Surrogate-model predictions

Within surrogate HSE, Ca on Ga's site next to Ti on In's site in InGaZnO4 (P2/m) (an ordered alloy) (remark: shallow levels aren't counted) is found to have a (+1/0) CTL above the VBM of 0.29 eV. Be on Si's site next to S on O's site in alpha-quartz SiO2 (P3221) was studied in estimated HSE (remark: shallow levels aren't counted), where its (+2/+1) CTL above the VBM equals 1.48 eV. Within ML-HSE, a defect pair of an O self-interstitial and a P dopant on a Ga site (O(i)–P(Ga)) in β-Ga2O3 (remark: shallow levels aren't counted) is found to have a (+2/0) CTL above the VBM of 2.24 eV. As on Zr's site next to interstitial F in monoclinic ZrO2 (P21/c) was studied in ML-HSE (remark: shallow levels aren't counted), where its (0/-2) CTL above the VBM equals 3.35 eV. Within surrogate HSE, As on Hf's site next to Sc on Hf's site in HfO2 (Pca21) (remark: shallow levels aren't counted) is found to have a (0/-2) CTL above the VBM of 3.51 eV. Within ML-HSE, Ag on Si's site next to Zn on Si's site in diamond cubic Si (Fd-3m) (remark: shallow levels aren't counted) is found to have a (+1/0) CTL above the VBM of 0.09 eV. Within ML-predicted HSE, Sb on Ce's site next to interstitial Na in ceria (CeO2) (Fm-3m) (remark: shallow levels aren't counted) is found to have a (+2/0) CTL above the VBM of 2.77 eV. Within ML-estimated HSE, a defect pair of a Sn dopant on a Zn site and a La dopant on a Zn site (SnZn–LaZn) in ZnO (remark: shallow levels aren't counted) is found to have a (+2/+1) CTL above the VBM of 2.06 eV. A defect pair of a Li interstitial defect and a Na dopant on a Ga site (Li(i)–Na(Ga)) in GaP was studied in ML-predicted HSE (remark: shallow levels aren't counted), where its (0/-1) CTL above the VBM equals 0.22 eV. Within ML-HSE, a defect pair of a Mo dopant on a Si site and a Lu dopant on a Hf site (MoSi–LuHf) in HfSiO4 (I41/amd) (remark: shallow levels aren't counted) is found to have a (0/-1) CTL above the VBM of 4.08 eV. W on Be's site next to a vacancy of Be in wurtzite BeO (P63mc) was studied in ML-estimated HSE (remark: shallow levels aren't counted), where its (0/-1) CTL above the VBM equals 6.03 eV. Within estimated HSE, W on Zr's site next to Zn on Zr's site in HfZrO4 (Pc) (an ordered alloy) (remark: shallow levels aren't counted) is found to have a (0/-1) CTL above the VBM of 3.55 eV.